At the ML-HSEsol level, Ca2O4Ti (Pnma) shows a net moment of 0.000 μB/atom. At the ML-r2SCAN+U level, Ag2NiPdF6 (P-1) shows a Curie Weiss temperature of -5 K. According to ML-r2SCAN, AgAu3Os2Pt6 (Cmm2) has a spin polarisation at Fermi level of -5 %. According to ML-r2SCAN, Ba2Ir3PtRh4 (P-4m2) has a states at Fermi level with spin-orbit coupling of 0.96 per eV per atom. At the ML-r2SCAN level, B10C5Ho2Ti9 (Cmme) shows a Young's modulus of 413 GPa. At the ML-r2SCAN level, melt-quenched amorphous Mg27Hf18Zn13P42 (at.%) (remark: a learned potential made the glass) shows a mean bond length of 2.735 Å. At the ML-r2SCAN+rVV10 shifted to the HSE06 gap level, CoH12N2O4SSr8 (Pmc21) shows a Abbe number of 24.7. At the ML-r2SCAN level, Pt5Ti (P-3m1) shows an interband ε2 (5 eV) of 6.69.